Surrogate-model predictions for known or invented materials (not calculations)

[ML-r²SCAN] Si3PbO8 [R-3m]: cohesive energy per atom = 5.58 eV atom⁻¹
[ML-r²SCAN] LiAlGa4 [P-6m2]: cohesive energy per atom = 2.79 eV atom⁻¹
[ML-r²SCAN] Ba5YPd4 [P4/mmm]: cohesive energy per atom = 3.52 eV atom⁻¹
[ML-r2SCAN+rVV10] NeRb6Ca3Be3Sb6 [R3m]: cohesive energy per atom = 2.79 eV atom⁻¹
[ML-r2SCAN+rVV10] ZnGaCu4NiTe7 [F222]: cohesive energy per atom = 3.27 eV atom⁻¹
[ML-r²SCAN] HfLa2As2 [P4/mbm]: cohesive energy per atom = 5.24 eV atom⁻¹
[ML-r2SCAN+rVV10] La2GaBiAs [P2_1/m]: cohesive energy per atom = 4.51 eV atom⁻¹
[ML-r²SCAN] Zr10NbAlSb4 [I422]: cohesive energy per atom = 5.49 eV atom⁻¹
[ML-r2SCAN+rVV10] TaNbSe4 [Cm]: cohesive energy per atom = 5.30 eV atom⁻¹
[ML-r²SCAN] ZrNiSi [Pnma]: cohesive energy per atom = 5.95 eV atom⁻¹
[ML-r²SCAN] YCo2Pt [Pmmn]: cohesive energy per atom = 5.27 eV atom⁻¹
[ML-r²SCAN] Hf4IrCo3 [Pm]: cohesive energy per atom = 6.34 eV atom⁻¹
[ML-r²SCAN] AuMo2N [R3m]: cohesive energy per atom = 5.03 eV atom⁻¹
[ML-r2SCAN+rVV10] YZrSe3 [C2]: cohesive energy per atom = 5.53 eV atom⁻¹
[ML-r²SCAN] AgTa3Al4 [C2/m]: cohesive energy per atom = 5.34 eV atom⁻¹
[ML-r²SCAN] NpSb2As2S12 [C2/c]: cohesive energy per atom = 3.37 eV atom⁻¹
[ML-r2SCAN+rVV10] Ca6Se5O [C2/m]: cohesive energy per atom = 4.87 eV atom⁻¹
[ML-r2SCAN+rVV10] K2Hg7Sn2As8 [P4_2/nmc]: cohesive energy per atom = 2.15 eV atom⁻¹
[ML-r²SCAN] Zn3Ge8 [Pmmm]: cohesive energy per atom = 3.11 eV atom⁻¹
[ML-r²SCAN] LaMgCd3 [Cmcm]: cohesive energy per atom = 2.10 eV atom⁻¹
[ML-r²SCAN] YZrFe2Ir2 [Imm2]: cohesive energy per atom = 6.18 eV atom⁻¹
[ML-r²SCAN] Be4In3GaB4S16 [P-4]: cohesive energy per atom = 4.26 eV atom⁻¹
[ML-r2SCAN+rVV10] TeI [C2/m]: cohesive energy per atom = 2.07 eV atom⁻¹
[ML-r²SCAN] Sr4Y2Sc6Te9S3 [P2_1/m]: cohesive energy per atom = 4.61 eV atom⁻¹
[ML-r²SCAN] CaPt6B4 [P-3m1]: cohesive energy per atom = 6.00 eV atom⁻¹
[ML-r²SCAN] NbF [Fm-3m]: cohesive energy per atom = 5.48 eV atom⁻¹
[ML-r²SCAN] RhCrO2 [Cmcm]: cohesive energy per atom = 5.14 eV atom⁻¹
[ML-r²SCAN] Ca5Co14Ni5Ge14 [P-62m]: cohesive energy per atom = 4.33 eV atom⁻¹
[ML-r2SCAN+rVV10] C9H13NO3 [P2_1]: cohesive energy per atom = 4.69 eV atom⁻¹
[ML-r²SCAN] K2Cr3Zr4Si3O24 [C2]: cohesive energy per atom = 6.01 eV atom⁻¹
[ML-r²SCAN] SrLa6Mg5 [Cmmm]: cohesive energy per atom = 2.88 eV atom⁻¹
[ML-r²SCAN] W4AlC2 [Cmcm]: cohesive energy per atom = 7.18 eV atom⁻¹